# A fitted model's guesses for materials that may not exist (not first-principles results)

With ML-r²SCAN, we obtain for V$_3$Mo$_2$Fe$_6$ (1 3 1) (space group Cmmm) a work function of 4.5 eV.
With ML-HSE, we obtain for the (0001) surface of CaTe (space group P63/mmc) (from the bulk band edges) an ionization potential of 5.3 eV.
With ML-r²SCAN, we obtain for LiCuSb (space group C2) a resistivity at 300 K of 19 μΩ cm.
With ML-r2SCAN+rVV10 with HSE06 band edges, we obtain for the ZrC(100)–monolayer WSi$_2$N$_4$ interface (remark: this method failed a lab check) an electron barrier of 0.7 eV.
With ML-r²SCAN, we obtain for Ti4MoC4N (space group P63/mmc) a bulk modulus of 295 GPa.
With ML-r²SCAN, we obtain for the (0001) surface of Mo2Mn3Si (space group P63/mmc) a work function of 4.3 eV.
Calculations on MgTaNbO$_6$ (space group Cm) with ML-HSE yield a predicted band gap of 4.6 eV.
With ML-r²SCAN, we obtain for LuRuSi (2 0 1) (space group Pnma) a work function of 3.7 eV.